According to ML-HSE06 hybrid DFT, LiRbTe (P4/nmm) has a predicted electronic band gap of 3.12 eV. At the ML-r2SCAN meta-GGA level, a film of MoP on AlGaN<sub>2</sub>(0001) shows an areal energy density of the interface of 1.35 J m⁻². At the ML-r²SCAN+rVV10 level, the (210) surface of PtMgTe (F-43m) shows a surface formation energy of 0.91 J m⁻². According to ML-r2SCAN meta-GGA, a film of Zr<sub>2</sub>Rh on InP(100) has an areal energy density of the interface of -0.91 J m⁻².